Surrogate-model predictions

tetragonal CaHCl(001) grown on cubic GaP(110)
functional: ML-estimated r2SCAN+rVV10
ideal work of separation: 0.27 J/m²

rock salt-structured HfN(110)–Ce(111) interface
functional: ML-estimated r2SCAN+rVV10
remark: this method has passed no lab check, and failed one on pairs that react
ideal work of separation: 3.53 J/m²

Pnma GdScO3(100) on Pnnm PtO2(010)
functional: ML-estimated r2SCAN+rVV10
ideal work of separation: 2.69 J/m²

half-Heusler HoAuSn(110) grown on cubic BP(110)
functional: ML-estimated r2SCAN+rVV10
ideal work of separation: 2.02 J/m²

Fm-3m Pt(100) on R-3m CsICl2(01-12)
functional: ML-estimated r2SCAN+rVV10
remark: this method failed a lab check: work of separation
ideal work of separation: 0.67 J/m²

Heusler Co2MnSn(110) grown on PbFCl-type BaHCl(001)
functional: ML-estimated r2SCAN+rVV10
remark: this method failed a lab check: work of separation
ideal work of separation: 0.46 J/m²

I4/mmm In(110) on Cmcm ZrSi2(021)
functional: ML-estimated r2SCAN+rVV10
ideal work of separation: 1.36 J/m²

tetragonal Pd4S(100) grown on tetragonal NiF2(100)
functional: ML-estimated r2SCAN+rVV10
remark: this method failed a lab check: work of separation
ideal work of separation: 0.76 J/m²

fluorite-type PtIn2(111) grown on tetragonal PdHg(101)
functional: ML-estimated r2SCAN+rVV10
ideal work of separation: 1.68 J/m²

hexagonal NbSe2(0001) grown on TaN(10-10) [P-6m2]
functional: ML-estimated r2SCAN+rVV10
ideal work of separation: 0.65 J/m²

tetragonal CoPt(100) grown on cubic LaRu2(111)
functional: ML-estimated r2SCAN+rVV10
ideal work of separation: 3.6 J/m²

hexagonal Cr2AlC(0001) grown on fcc Pd(111)
functional: ML-estimated r2SCAN+rVV10
ideal work of separation: 5.99 J/m²